Machine-learning estimates, not calculations

When the nearest-neighbour configuration of the C interstitial and a vacancy on the Ti sublattice in rutile TiO2 [P42/mnm] is calculated with ML-HSE06, the binding energy (positive if they attract) (v_Ti(-4) + C_i(+4) → v_Ti–C_i(0)) is 2.9 eV.
We ran ML-predicted HSE06 on the P_Ge-Sn_Ge complex in α-quartz GeO2 [P3121] and found that its complex binding energy, P_Ge(-1) + Sn_Ge(0) → P_Ge–Sn_Ge(-1) is 1.15 eV.
When F on the As sublattice directly beside S at a site normally held by As in zinc-blende GaAs is calculated with ML-HSE06, the binding energy of the neutral pair is 0.55 eV.
We ran estimated HSE06 on Si substituting for Ga paired with substitutional Ba on the Ga site at nearest-neighbour distance in monoclinic Ga2O3 and found that its energy lowering upon pairing, Ba_Ga(+1) + Si_Ga(+1) → Ba_Ga–Si_Ga(+2) is 0.17 eV.
When a complex of Mg in place of one In atom and an O interstitial in cubic In2O3 is calculated with ML-estimated HSE06, the binding energy (positive if they attract) (between neutral defects) is 1.4 eV.
When Cl on the S sublattice immediately neighbouring Na occupying one W site in bulk 2H-WS2 is calculated with estimated HSE06, the binding energy in the neutral charge state is 2.7 eV.
When the Si vacancy paired with an interstitial Cu atom at nearest-neighbour distance in diamond cubic Si [Fd-3m] is calculated with ML-predicted HSE06, the charge-conserving binding energy for v_Si(-2) + Cu_i(+1) → v_Si–Cu_i(-1) is 2.03 eV.
When the Ga_Al-Li_La complex in rhombohedral LaAlO3 is calculated with estimated HSE06, the binding energy for Ga_Al(0) + Li_La(-1) → Ga_Al–Li_La(-1) is 0.11 eV.